| compound | space group | case | method | E_vac − E_VBM [eV] |
|---|---|---|---|---|
| (0001) WMoSe4 surface | P-3m1, #164 | from the bulk band edges | ML-r2SCAN+rVV10 | 5.09 |
| CaLaCuTe3 | P21/m | (10-1) surface, from the bulk band edges | ML-r2SCAN+rVV10 | 4.11 |
| (100) Sr3Ti2O7 surface | Cmcm, #63 | from the bulk band edges | ML-DFT (r2SCAN) | 4.09 |
| (021) Pb4MgSeS4 surface | C2/m, #12 | from the bulk band edges | ML-hybrid DFT (HSE06) | 4.70 |
| (010) ZnAlON surface | Pmn2_1, #31 | from the bulk band edges | ML-r2SCAN+rVV10 | 6.02 |
| CoSc7Cl12 | R-3 | (11-20) surface, from the bulk band edges | ML-hybrid DFT (HSE06) | 4.22 |
| (010) C10H18Cu2N4O10 surface | P-1, #2 | from the bulk band edges | ML-hybrid DFT (HSE06) | 6.56 |
| (101) Zr3SnO8 surface | P2, #3 | from the bulk band edges | ML-DFT (r2SCAN) | 7.33 |